To the reader: each result here is what a machine-learned model estimates the named functional would give, not a calculation or measurement. Some random noise has been added.

Method: estimated r2SCAN; property: interface segregation energy (referenced to the dopant inside the semiconductor, negative if the best interface site attracts it); structure: one Sc atom in an interstitial position at the boundary between SiGe(001) and a film of ZrSi2 (remark: an idealized interface); value: -2.3 eV.
The estimated r2SCAN data give the dopant segregation energy (best interface site relative to the semiconductor interior, negative if the interface is preferred) for an interface between TiGe2 (C54) and Si(111) containing an extra H atom between lattice sites (remark: an idealized interface) as -1.1 eV.
The estimated r2SCAN functional places the dopant segregation energy for substitutional Ge placed at the Mo-on-Si(001) interface (remark: an idealized interface) at about -0.3 eV.
This section concerns the Ag_i defect at the interface between ZrGe2 and Si(001) (remark: an idealized interface), whose solute segregation energy (energy with the dopant at its preferred interface site less that with it in the semiconductor) in estimated r2SCAN is about -2.1 eV.
Within the estimated r2SCAN approximation, the dopant segregation energy (positive if the dopant prefers the semiconductor interior to every interface site) for an interface between ScPt3 and Si(111) containing Mg occupying one Si site (remark: an idealized interface) takes the value -2.96 eV.
The dopant segregation energy for the S-on-Si substitution at the interface between HfIr3 (relaxed from COD 1522740) and SiGe(110) (remark: an idealized interface), according to estimated r2SCAN, is -1.91 eV.
This section concerns interstitial Mn at the plane of contact between TiB and Si(001) (remark: an idealized interface), whose bulk-to-interface segregation energy in estimated r2SCAN is -2.6 eV.
We report the estimated r2SCAN best-site segregation energy for an interstitial Li atom at the Si(001) face beneath a layer of WSi2 (MoSi2 type) (remark: an idealized interface) as -0.9 eV.
Our estimated r2SCAN estimate of the dopant segregation energy (best interface site relative to the semiconductor interior, negative if the interface is preferred) for an extra N atom between lattice sites at the plane of contact between NbAl3 and Si(001) (remark: an idealized interface) is -1.9 eV.
Checked the estimated r2SCAN interface segregation energy (referenced to the dopant inside the semiconductor, negative if the best interface site attracts it) for the WB (relaxed from COD 9008954)/Si(110) interface with a single F interstitial (remark: an idealized interface) and got -2.2 eV.
Method: estimated r2SCAN; property: energy of segregation (dopant at the optimal interface site minus dopant in the semiconductor); structure: substitutional Al at the Ir2Si/Si(110) interface (remark: an idealized interface); value: -1.70 eV.
